| Formula | Symmetry | Case | Theory | E$_{form}$ [eV] |
|---|---|---|---|---|
| AuGaO$_2$ | P6$_3$/mmc | neutral gallium vacancy, Ga-rich regime | ML-r²SCAN | 6.2 |
| TlAgZn$_2$Se$_4$ | I$\bar{4}$2m | neutral selenium vacancy, Se-rich regime | ML-r2SCAN+rVV10 | 1.6 |
| Ni$_2$CrSe$_6$ | C2/m | neutral selenium vacancy, Se-rich regime | ML-r2SCAN+rVV10 | 1.2 |
| double perovskite Ba$_2$GdNbO$_6$ | I4/m | neutral oxygen vacancy, O-rich regime | ML-r²SCAN | 6.6 |
| Pt5As4 | P21/c | neutral Pt vacancy, Pt-rich | ML-r²SCAN | 1.6 |
| CaScZrN$_3$ | P3$_1$12 | neutral nitrogen vacancy, N-rich regime | ML-r²SCAN | 3.2 |
| Ge(BF$_4$)$_2$ | C2 | neutral germanium vacancy, Ge-rich regime | ML-r2SCAN+rVV10 | 5.6 |
| SnSe | Cmc2$_1$ | neutral selenium vacancy, Se-rich regime | ML-r²SCAN | 2.2 |
| YSc$_2$N$_2$ | Pm$\bar{3}$m | neutral nitrogen vacancy, N-rich regime | ML-r²SCAN | 4.8 |
| Ca2GaF | Cmcm | neutral Ga vacancy, Ga-rich | ML-r²SCAN | 1.9 |
| Zr$_2$Al$_2$Cu$_3$SiIr$_2$ | P4/mmm | neutral copper vacancy, Cu-rich regime | ML-r²SCAN | 0.7 |
| ordered Hf$_{1.5}$Zr$_{0.5}$N | Pm | neutral nitrogen vacancy, N-rich regime | ML-r²SCAN | 4.2 |
| ordered ZnSe$_{0.2}$Te$_{0.8}$ | I$\bar{4}$m2 | neutral zinc vacancy, Zn-rich regime | ML-r²SCAN | 2.6 |
| CaAuP | P63/mmc | neutral P vacancy, P-rich | ML-r²SCAN | 2.5 |
| MnNiP$_2$O$_7$ | P2$_1$/c | neutral oxygen vacancy, O-rich regime | ML-r2SCAN+U | 4.7 |
| Sc$_4$NiB$_6$ | Cmmm | neutral boron vacancy, B-rich regime | ML-r²SCAN | 2.5 |
| TlSrO$_2$Br | P2$_1$/m | neutral oxygen vacancy, O-rich regime | ML-r2SCAN+rVV10 | 2.0 |
| SrRh$_2$O$_4$ | Fd$\bar{3}$m | neutral oxygen vacancy, O-rich regime | ML-r²SCAN | 3.2 |
| Ag4Au3Cd4 | Immm | neutral Ag vacancy, Ag-rich | ML-r²SCAN | 0.4 |
| Sc$_4$MgGa$_5$ | P4/mmm | neutral gallium vacancy, Ga-rich regime | ML-r²SCAN | 0.9 |
| Cs2S2O7 | C2/c | neutral O vacancy, O-rich | ML-r²SCAN | 2.3 |
| Ni$_4$Cu$_4$GaAl$_7$ | P$\bar{4}$3m | neutral copper vacancy, Cu-rich regime | ML-r²SCAN | 0.1 |
| LiAlWTeSe8 | P2 | neutral Se vacancy, Se-rich | ML-r²SCAN | 0.8 |
| TiO(CO$_3$) | P$\bar{1}$ | neutral oxygen vacancy, O-rich regime | ML-r²SCAN | 3.7 |
| Pu(HAsO$_3$)$_2$ | P$\bar{3}$m1 | neutral arsenic vacancy, As-rich regime | ML-r2SCAN+rVV10 | 4.3 |
| Sr$_2$TiO$_4$ | Pm | neutral oxygen vacancy, O-rich regime | ML-r²SCAN | 5.7 |
| TcCoSi | Pnma | neutral cobalt vacancy, Co-rich regime | ML-r²SCAN | 1.3 |
| Ga$_6$Pd$_7$Au$_7$ | P6$_3$mc | neutral gold vacancy, Au-rich regime | ML-r²SCAN | 0.5 |
| SrMgGeO$_4$ | P2$_1$2$_1$2$_1$ | neutral oxygen vacancy, O-rich regime | ML-HSE06 | 3.9 |
| KSnSbTe$_3$ | P2$_1$/m | neutral tellurium vacancy, Te-rich regime | ML-r2SCAN+rVV10 | 1.7 |
| Cs2MnS2 | Ibam | neutral S vacancy, S-rich | ML-r2SCAN+rVV10 | 4.5 |
| ordered Mg$_{1.875}$Cd$_{0.125}$C | F$\bar{4}$3m | neutral cadmium vacancy, Cd-rich regime | ML-r²SCAN | 1.5 |